Learned estimates of DFT results for real and hypothetical materials

ML-r2SCAN+U predicts that SbAlAgF6 (Pbam) has a minimum lattice contribution to the thermal conductivity of 0.664 W/m·K.
ML-DFT (r2SCAN) gives Mn21Fe7Ni3Ru (I4) a solar-weighted absorptance of an optically thick sample of 40.6 %.
ML-DFT (r2SCAN) gives AgGa(SO4)2 (R3) a C11 of 116 GPa.
ML-DFT (r2SCAN) gives Ca3RhIn2 (P4/mmm) an imaginary part of the interband dielectric function at 0.5 eV of 51.
ML-r2SCAN with spin–orbit coupling gives AgAuAl2S4 (I-4) a conduction-band spin-splitting coefficient α of 0.1003 eV Å.
ML-r2SCAN+rVV10 with HSE06 band edges predicts that Fd-3m MgIn2S4(100) on Fd-3m Si(100), fit 4 has a CBO (MgIn2S4 − Si) of 0.06 eV.
ML-r2SCAN+rVV10 gives AgHg2GaSe2S2 (C2/c) (temp. 300 K) a median free path of the heat carriers of 3.41 nm.
ML-DFT (r2SCAN) predicts that Mg4Rh2AgAu (R-3m) has an imaginary part of the interband dielectric function at 2 eV of 10.5.